TmSiSe is associated with an ML-estimated linear thermal expansion coefficient of 6.7 ppm/K.
Ag2BaS2O8 is associated with an ML-estimated linear thermal expansion coefficient of 14.3 ppm/K.
LaGa3Cu4O10 is associated with an ML-estimated linear thermal expansion coefficient of 8.4 ppm/K.